All results below come from a machine-learned surrogate that estimates what the named method would give; none is a calculation or measurement. Some random noise has been added.

Result for the Re-on-W substitution and Co occupying one W site side by side in monolayer WSe2, surrogate HSE06 level, pair binding energy (energy of the isolated neutral defects minus that of the neutral pair): 1.07 eV.
Within the surrogate HSE06 approximation, the neutral-state binding energy for the Zr_In substitutional defect and interstitial O on neighbouring sites in InGaZnO4 (P2/m) takes the value about 1.7 eV.
The surrogate HSE06 value of the pair binding energy for monolayer MoTe2 with one Fe atom adsorbed on the sheet sitting right next to F substituting for Mo (remark: all defects neutral) is 2.00 eV.
This section concerns Si3N4 containing Sb on the Si sublattice and interstitial Na as nearest neighbours, whose defect-pair binding energy (all species neutral, positive for attraction) in surrogate HSE06 is 0.94 eV.
